A fitted model's guesses for known or invented materials.

1. V₄BiAsP₂ (P6̄m2, no. 187): ML-r²SCAN Pugh's ductility index (B/G) 1.41
2. MgSc₄Te₇ (P3̄m1, no. 164): ML-r²SCAN+rVV10 shifted to the HSE06 gap birefringence Δn at long wavelengths 0.145
3. Rb₂YPuTe₄ (P2/m, no. 10): ML-r²SCAN + spin-orbit coupling magnitude of the valence-band spin splitting 0.00 meV
4. Ba₈Ra₄Ni₃O₁₈ (R3̄c, no. 167), 300 K: ML-r²SCAN+U coherences' conductivity κ_C as a percentage of total lattice thermal conductivity 20.6